Compound, Symmetry, Case, Method, Remark, Result
Nb5Fe4Pd, C2/m, (60-1) surface, ML-r2SCAN, -, work function 4.28 eV
TiGaBa3N4, C2, -, ML-G0W0 with spin-orbit coupling, -, predicted band gap 1.40 eV
Ni28FeTa6Zr2La3, P-3m1, -, ML-r2SCAN, -, shear modulus 71 GPa
ZrTeV6, Pmm2, -, ML-r2SCAN, -, predicted band gap 0.00 eV
Co15Ru2La2, R-3m, -, ML-r2SCAN, -, shear modulus 54 GPa
CdLa2Ge3, P-4, -, ML-r2SCAN, -, shear modulus 38.3 GPa
cubic ZnTe(110)/orthorhombic GeS(001) heterojunction, -, -, ML-r²SCAN+rVV10 with HSE06 band edges, -, valence offset (film less substrate) -0.12 eV
hexagonal Hf(0001)/monoclinic Te2O5(100) junction, -, -, ML-r²SCAN+rVV10, this method failed a lab check, work of separation 6.37 J/m²